Estimated by a model fitted to DFT

{"formula": "Fm-3m K2Pt(110) with a P2_13 cobalt monosilicide (110) overlayer", "xc": "estimated r²SCAN+rVV10", "remark": "this method failed a lab check: work of separation", "work of separation per unit area [J/m²]": 1.6}
{"formula": "Fm-3m cesium tellurium chloride (110) with a Fm-3m barium fluoride (110) overlayer", "xc": "estimated r²SCAN+rVV10", "work of separation per unit area [J/m²]": 0.16}
{"formula": "I4/mcm CoSn2(101) on P63/mmc Ti(10-10)", "xc": "estimated r²SCAN+rVV10", "work of separation per unit area [J/m²]": 3.26}
{"formula": "F-43m gallium nitride (110) with a R-3 bismuth triiodide (01-12) overlayer", "xc": "estimated r²SCAN+rVV10", "work of separation per unit area [J/m²]": 0.54}
{"formula": "R-3m magnesium cyanamide (01-12) with a Cmc2_1 Zn2PN3(100) overlayer", "xc": "estimated r²SCAN+rVV10", "work of separation per unit area [J/m²]": 0.6}
{"formula": "P6/mmm zirconium diboride (11-20) with a C2/c Ta6S(001) overlayer", "xc": "estimated r²SCAN+rVV10", "work of separation per unit area [J/m²]": 5.51}
{"formula": "P4/mbm V3B2(201) on I-4 Zr3Te(110)", "xc": "estimated r²SCAN+rVV10", "work of separation per unit area [J/m²]": 4.27}
{"formula": "R-3m copper indium oxide (01-12) with a R-3m Pt3Te4(0001) overlayer", "xc": "estimated r²SCAN+rVV10", "remark": "this method failed a lab check: work of separation", "work of separation per unit area [J/m²]": 0.64}
{"formula": "I-42d magnesium silicon arsenide (110) with a Fm-3m dirhodium phosphide (111) overlayer", "xc": "estimated r²SCAN+rVV10", "remark": "this method failed a lab check: work of separation", "work of separation per unit area [J/m²]": 1.65}
{"formula": "Fd-3m ZrW2(110) on I4/mmm NbPd3(001)", "xc": "estimated r²SCAN+rVV10", "work of separation per unit area [J/m²]": 4.96}
{"formula": "Pm-3m lead titanate (110) with a Cmcm Sr3Sn2O7(100) overlayer", "xc": "estimated r²SCAN+rVV10", "work of separation per unit area [J/m²]": 0.95}
{"formula": "Be(0001) on TiSi2(010) (C49 structure)", "xc": "estimated r²SCAN+rVV10", "remark": "this method has passed no lab check, and failed one on pairs that react", "interface separation energy [J/m²]": 2.63}
{"formula": "Fm-3m germanium telluride (110) with a P6_3/mmc rhodium monotelluride (10-10) overlayer", "xc": "estimated r²SCAN+rVV10", "remark": "this method failed a lab check: work of separation", "work of separation per unit area [J/m²]": 0.85}
{"formula": "Cmcm CaAg(010) with a P6/mmm hafnium diboride (0001) overlayer", "xc": "estimated r²SCAN+rVV10", "work of separation per unit area [J/m²]": 2.61}
{"formula": "Pnnm osmium diantimonide (010) with a Fd-3m carbon(111) overlayer", "xc": "estimated r²SCAN+rVV10", "work of separation per unit area [J/m²]": 3.1}
{"formula": "I4_1/amd gadolinium vanadate (100) with a Fd-3m bismuth ruthenate (111) overlayer", "xc": "estimated r²SCAN+rVV10", "remark": "this method failed a lab check: work of separation", "work of separation per unit area [J/m²]": 1.29}